| Compound | Functional | Remark | Barrier height ΦBn [eV] |
|---|---|---|---|
| Ti5Ge3/F-terminated diamond (110) Schottky junction | ML-r2SCAN with HSE06 band edges | this method failed a lab check | 0.9 |
| yttrium dodecaboride/AlGaN2 (0001) Schottky junction | ML-r2SCAN with HSE06 band edges | this method failed a lab check | 1.6 |
| europium/germanium (100) Schottky junction | ML-r2SCAN with HSE06 band edges | this method failed a lab check | 0.3 |
| tantalum digermanide/cadmium selenide (0001) Schottky junction | ML-r2SCAN with HSE06 band edges | this method failed a lab check | -0.3 |